Rough figures, taken from calculations and perturbed at random

approximate hybrid DFT (HSE06) predicts that P on N's site next to interstitial F in wurtzite GaN (P63mc) has a (3+/+) transition level above the valence band of 0.84 eV.